{"compound": "CoSi₂(111)–single-layer WSe₂ interface", "method": "ML-r2SCAN+rVV10", "rigid work of separation [J/m²]": 0.38}
{"compound": "Mg14PtAl", "space_group": "P4/mmm", "system": "(101) surface", "method": "ML-r2SCAN", "Ead of H using r²SCAN [eV]": -0.35}
{"compound": "monoclinic ordered CsHg₀.₇₅Zn₀.₂₅In₀.₅Al₀.₅Te₃", "space_group": "No. 5", "system": "V_Zn⁰, Zn-rich conditions", "method": "ML-r2SCAN", "formation enthalpy [eV]": 2.27}
{"compound": "β-(Al₀.₇₅Ga₀.₂₅)₂O₃–β-Al₀.₂₅In₀.₂₅Ga₁.₅O₃ heterointerface grown on β-B₂O₃(010)", "method": "an ML model of a dielectric-dependent hybrid + SOC", "remark": "this method failed a lab check", "conduction band offset (β-Al₀.₂₅In₀.₂₅Ga₁.₅O₃ relative to β-Al₁.₅Ga₀.₅O₃) [eV]": -1.54}
{"compound": "BaMn5Ge3", "space_group": "Cmcm", "method": "ML-r2SCAN", "bare plasma frequency ωpl [eV]": 1.61}
{"compound": "Ta(111)–single-layer PdSe₂ interface", "method": "ML-r2SCAN+rVV10 with HSE06 band edges", "remark": "this method failed a lab check", "Ec − EF at the interface [eV]": 1.33}
{"compound": "Be15FeO16", "space_group": "Cm", "method": "ML-r2SCAN", "low-frequency dielectric constant": 8.0}
{"compound": "amorphous Hf74Ba26 oxide", "method": "ML-r2SCAN+rVV10", "remark": "a learned potential made the glass", "material density [g/cm^3]": 8.04}